Machine-learning estimates for possibly hypothetical materials.

At the ML-r2SCAN+rVV10 level, a film of NiAl (110) on TiSi2 (010) (C49 type) shows an interfacial separation of 1.79 Å.